Calculated results with some random noise added

4H-SiC in P63mc, aluminum atom occupying a silicon site next to fluorine on the carbon site; approximate HSE06; depth of the +2/0 level below the CBM: 1.51 eV
zircon (ZrSiO4), nearest-neighbour pair of a single O vacancy and the P_Si substitutional defect; approximate HSE06; charge transition level (+3/+1) below the conduction band minimum: 3.98 eV
β-Si3N4 in P63/m, B_Si-O_i complex; approximate HSE06 (remark: the host may rearrange around B_Si–O_i(-3); B_Si–O_i can rearrange into a lower defect); E_C − ε(-1/-3): 2.92 eV
h-BN in P63/mmc, single B atom replacing N with the N vacancy as its nearest neighbour; approximate HSE06 (remark: B_N–v_N(-2) has rearranged away from the named sites; B_N–v_N(-3) has rearranged away from the named sites; B_N–v_N(-3) may not be converged; at or just beyond a band edge in HSE06); distance of the -2/-3 level below the conduction band: -0.02 eV
bulk 2H-WSe2, first-neighbour pair formed by one O atom in place of a host Se atom and an interstitial H atom; approximate HSE06; transition level below conduction band (0/-1): 0.02 eV
baddeleyite (ZrO2), nearest-neighbour pair of Ca occupying one Zr site and one Sr atom in place of a host Zr atom; approximate HSE06 (remark: the host may rearrange around Ca_Zr–Sr_Zr(0); the host may rearrange around Ca_Zr–Sr_Zr(-2)); distance of the 0/-2 level below the conduction band: 3.75 eV
zinc-blende InP in F-43m, Se on the P sublattice next to a single Sn atom replacing In; approximate HSE06; E_C − ε(+1/0): -0.06 eV
HfZrO4 in Pc, N on O's site next to Ta on Hf's site, an ordered alloy; approximate HSE06; ε(+2/0) measured down from the conduction band edge: 3.98 eV
wurtzite ZnO, substitutional F on the O site and the Ag_Zn substitutional defect side by side; approximate HSE06; +1/0 transition level relative to the CBM (downward): 2.03 eV
α-quartz SiO2, Hf_Si-S_O complex; approximate HSE06; transition level below conduction band (+1/0): 5.51 eV
bixbyite In2O3 in Ia-3, C atom occupying an O site paired with Mo substituting for In; approximate HSE06 (remark: a level of C_O–Mo_In may be missing); charge transition level (+3/+1) below the conduction band minimum: 1.01 eV
beta-Ga2O3 in C2/m, Ca on Ga's site next to Si on Ga's site; approximate HSE06; energy of the +1/0 transition below the conduction band bottom: 3.78 eV